Calculated results with some random noise added

At the approximate HSE06 level, Ga on Al's site next to interstitial H in 2H-AlN shows a complex binding energy for total charge +1 of -0.01 eV. At the approximate HSE06 level, a single In atom replacing Si with the Pt_Si substitutional defect as its nearest neighbour in silicon shows a pair binding energy for a Fermi level at the conduction band's bottom of 0.34 eV. According to approximate HSE06, a complex of C on the O site and a N atom occupying an O site in HfZrO4 [Pc] (an ordered alloy) (remark: C_O–N_O(+5) may not be converged; the host may rearrange around C_O(+6); C_O(+6) may not be converged; a level of C_O–N_O may be missing) has a fixed-charge binding energy for C_O(+6) + N_O(-1) → C_O–N_O(+5) of 2.88 eV. At the approximate HSE06 level, sulfur at a nitrogen site beside carbon replacing a gallium atom in alpha-GaN (remark: the host may rearrange around C_Ga–S_N(0)) shows a binding energy for E_F pinned at the conduction band's bottom of 1.1 eV. According to approximate HSE06, nitrogen replacing an oxygen atom beside chlorine replacing an oxygen atom in beta-Ga2O3 [C2/m] (remark: Cl_O–N_O(+4) may not be converged) has an energy released by the reaction Cl_O(+1) + N_O(+3) → Cl_O–N_O(+4) of -1.45 eV. According to approximate HSE06, the 1NN complex of Be substituting for Si with the Be_Si substitutional defect in 4H-SiC [P63mc] (remark: Be_Si–Be_Si(0) may not be converged; Be_Si–Be_Si can rearrange into a lower defect) has an energy gain upon Be_Si(0) + Be_Si(0) → Be_Si–Be_Si(0) of 0.5 eV. At the approximate HSE06 level, La on the Hf site next to a Li_i interstitial in m-HfO2 (remark: some electrons of La_Hf–Li_i(-1) may be the host's own) shows a reaction energy gain for La_Hf(-1) + Li_i(0) → La_Hf–Li_i(-1) of 0.72 eV. At the approximate HSE06 level, Ga on Si's site next to S on O's site in alpha-quartz SiO2 [P3221] shows a charge-neutral pair binding energy of 2.21 eV. At the approximate HSE06 level, a single H interstitial in the first coordination shell of a vacancy left by a missing O atom in α-Al2O3 shows a stabilization energy of the pair in v_O(+2) + H_i(+1) → v_O–H_i(+3) of 0.2 eV. According to approximate HSE06, F on the O sublattice next to the Na-on-Sn substitution in alpha-SnO [P4/nmm] has a Fermi-level-dependent binding energy at the valence band's top of 0.67 eV. According to approximate HSE06, a nearest-neighbor pair of sulfur substituting for carbon and a P_C substitution in diamond (remark: P_C–S_C(+3) may not be converged) has a fixed-charge binding energy for P_C(+1) + S_C(+2) → P_C–S_C(+3) of -3.53 eV. According to approximate HSE06, a Ga atom occupying a Zn site paired with substitutional Mg on the Zn sublattice in wurtzite ZnO has a complex binding energy, Ga_Zn(+1) + Mg_Zn(0) → Ga_Zn–Mg_Zn(+1) of -0.4 eV. According to approximate HSE06, the Sb-on-Ge substitution immediately neighbouring an empty O lattice site in rutile GeO2 has a complex binding energy, Sb_Ge(+1) + v_O(+2) → Sb_Ge–v_O(+3) of -1.41 eV. At the approximate HSE06 level, Sr on Zr's site next to a vacancy of O in monoclinic ZrO2 [P21/c] shows a complex binding energy, Sr_Zr(-2) + v_O(+1) → Sr_Zr–v_O(-1) of 0.98 eV. At the approximate HSE06 level, the first-neighbour pair formed by one Ga atom in place of a host Mg atom and a vacancy on the O sublattice in rock-salt MgO shows a complex binding energy, Ga_Mg(+1) + v_O(+1) → Ga_Mg–v_O(+2) of 0.05 eV. According to approximate HSE06, the Ga vacancy next to a single Li atom replacing Zn in crystalline InGaZnO4, with Ga and Zn ordered in rows (remark: Li_Zn–v_Ga(0) can rearrange into a lower defect; Li_Zn–v_Ga can rearrange into a lower defect; the host may rearrange around v_Ga(0); v_Ga can rearrange into a lower defect) has a Fermi-level-dependent binding energy at mid-gap of 0.99 eV. According to approximate HSE06, the Bi_Ge-C_Ge pair in germanium has a reaction energy gain for Bi_Ge(+1) + C_Ge(0) + 2 e⁻ → Bi_Ge–C_Ge(-1) of 0.51 eV. At the approximate HSE06 level, the Al_B-N_B pair in hexagonal BN (remark: some electrons of Al_B–N_B(-2) may be the host's own; the host may rearrange around Al_B–N_B(-2); some electrons of Al_B(-2) may be the host's own) shows a complex binding energy, Al_B(-2) + N_B(0) → Al_B–N_B(-2) of 0.63 eV. According to approximate HSE06, C on Si's site next to Hf on Si's site in β-Si3N4 has a fixed-charge binding energy (q = +1) of 1.05 eV. At the approximate HSE06 level, one C atom in place of a host As atom adjacent to a single C atom replacing As in zinc-blende AlAs [F-43m] shows a binding energy (positive if they attract) (C_As(-1) + C_As(-1) → C_As–C_As(-2)) of -0.67 eV. At the approximate HSE06 level, B on Ge's site next to interstitial H in SiGe, ordered as zinc blende (the real alloy is random) shows a Fermi-level-dependent binding energy at the conduction band's bottom of 0.01 eV. According to approximate HSE06, the S vacancy with the Mo-on-W substitution as its nearest neighbour in 2H-WS2 has an energy gain upon Mo_W(0) + v_S(0) → Mo_W–v_S(0) of 0.01 eV. According to approximate HSE06, an extra H atom between lattice sites in the first coordination shell of a single N atom replacing As in zinc-blende GaAs has a binding energy (attraction positive) for N_As(0) + H_i(+1) + e⁻ → N_As–H_i(0) of 2.06 eV. At the approximate HSE06 level, Si substituting for Y directly beside one Si atom in place of a host Y atom in C-type Y2O3 (remark: the host may rearrange around Si_Y–Si_Y(0)) shows a binding energy (positive if they attract) (Si_Y(-1) + Si_Y(+1) → Si_Y–Si_Y(0)) of 1.19 eV. At the approximate HSE06 level, interstitial H next to interstitial H in zinc-blende GaP shows a pair binding energy for a Fermi level at mid-gap of 1.83 eV.